{"compound": "Nb2BP", "space_group": "I-43m", "method": "ML-r²SCAN", "interband ε2 at 1 eV": 34}
{"compound": "trigonal Y₃P₂Se", "space_group": "P3̄m1, no. 164", "method": "ML-r²SCAN", "interband ε2 at 1 eV": 2.2}
{"compound": "Ru15Pt", "space_group": "Pm-3m", "method": "ML-r²SCAN", "interband ε2 at 1 eV": 65}
{"compound": "orthorhombic CrSbB₄", "space_group": "Immm, no. 71", "method": "ML-r²SCAN", "interband ε2 at 1 eV": 26}